Surrogate-model predictions

When the Mg(0001)/V8N(100) interface is calculated with ML-predicted r2SCAN+rVV10, the work of separation is 2.79 J/m².
When the Al(100)/LiZnP(110) interface is calculated with ML-predicted r2SCAN+rVV10 (remark: this method failed a lab check: work of separation), the work of separation is 0.98 J/m².
We ran ML-predicted r2SCAN+rVV10 on the KLaS2(0001)/Y3TaO7(110) interface and found that its work of separation is 0.35 J/m².
When the InGaAs2(001) [zincblende (100)]/Ba4As2O(001) interface is calculated with ML-predicted r2SCAN+rVV10, the work of separation is 1.1 J/m².
We ran ML-predicted r2SCAN+rVV10 on the CuInS2(110)/LuNiSb(110) interface and found that its work of separation is 1.66 J/m².
We ran ML-predicted r2SCAN+rVV10 on the Nb3B2(100)/AgGaTe2(101) interface (remark: this method failed a lab check: work of separation) and found that its work of separation is 2.44 J/m².
When the Zr3Si(100)/YRh2(100) interface is calculated with ML-predicted r2SCAN+rVV10, the work of separation is 4.07 J/m².
We ran ML-predicted r2SCAN+rVV10 on the Si2CN4(100)/TiCoSb(110) interface and found that its work of separation is 1.62 J/m².